Q: What does ML-r2SCAN give for Ba2 Ca1 Pt2 in P63/mmc, No. 194?
A: The bare plasma frequency ω_pl is 2.36 eV.

Q: What does ML-r2SCAN give for Fe4 Ge2 Pt1 in R-3m, No. 166?
A: The bare plasma frequency ω_pl is 5.21 eV.

Q: What does ML-r2SCAN give for B6 Fe2 Mg1 in Immm, No. 71?
A: The bare plasma frequency ω_pl is 1.81 eV.

Task: estimate the ML-r²SCAN+U result for As6 Co1 Fe24 Mn3 in P1, No. 1.
Answer: bare plasma frequency ω_pl 2.80 eV

Task: estimate the ML-r2SCAN result for Cu2 Si1 in R-3m, No. 166.
Answer: bare plasma frequency ω_pl 7.76 eV

Q: What does ML-r2SCAN give for As6 Rh7 Zr4 in Im-3m, No. 229?
A: The bare plasma frequency ω_pl is 2.37 eV.

Q: What does ML-r2SCAN give for As1 Cr1 Ni1 in Pnma, No. 62?
A: The bare plasma frequency ω_pl is 2.02 eV.

Task: estimate the ML-r2SCAN result for Ge1 Zr5 in P-62m, No. 189.
Answer: bare plasma frequency ω_pl 2.88 eV